Machine-learning estimates for materials that may not exist (not calculations)

ordered CdTe0.25Se0.75 in P-43m, #215, Te on the Cd site, growth conditions most conducive to defect formation
functional: ML-r2SCAN+rVV10 with HSE06 band edges
remark: further charges may be stable
defect formation energy at the valence band maximum (q = +2): 0.78 eV